Calculated results with some random noise added

approximate HSE06 hybrid DFT predicts that the complex formed by Mg replacing B and Al replacing B in h-BN (remark: Al_B–Mg_B(-1) is lower with its parts further apart) has a binding energy of the complex (Al(B)^{0} + Mg(B)^{-} -> (Al(B)–Mg(B))^{-}, energy cost of separating the pair) of 0.39 eV.
approximate HSE06 hybrid DFT gives the complex formed by Ge replacing Si and Ge replacing Si in β-Si3N4 (space group P63/m) a binding energy of the complex (neutral pair from neutral constituents, energy cost of separating the pair) of 0.26 eV.
approximate HSE06 hybrid DFT gives a S-vacancy complex in diamond (C) a binding energy of the complex (S(C)^{0} + Vac(C)^{-} -> (S(C)–Vac(C))^{-}, energy cost of separating the pair) of 9.59 eV.
approximate HSE06 hybrid DFT predicts that Si on Zr's site next to Sr on Zr's site in monoclinic ZrO2 (space group P21/c) has a binding energy of the complex (EF at midgap, energy cost of separating the pair) of 0.99 eV.
approximate HSE06 hybrid DFT gives the complex formed by N replacing O and Lu replacing Hf in m-HfO2 (remark: the host may rearrange around Lu_Hf–N_O(+1)) a binding energy of the complex (Lu(Hf)^{-} + N(O)^{2+} -> (Lu(Hf)–N(O))^{+}, energy cost of separating the pair) of 0.78 eV.
approximate HSE06 hybrid DFT predicts that the complex formed by a C vacancy defect and Ti replacing Si in 4H-SiC (space group P63mc) has a binding energy of the complex (neutral pair from neutral constituents, energy cost of separating the pair) of 2.3 eV.
approximate HSE06 hybrid DFT predicts that a vacancy of Ga next to interstitial H in zinc-blende GaSb (space group F-43m) has a binding energy of the complex (neutral pair from neutral constituents, energy cost of separating the pair) of 2.02 eV.
approximate HSE06 hybrid DFT gives N on Ge's site next to N on Ge's site in diamond-cubic Ge (space group Fd-3m) a binding energy of the complex (N(Ge)^{0} + N(Ge)^{0} -> (N(Ge)–N(Ge))^{0}, energy cost of separating the pair) of 1.94 eV.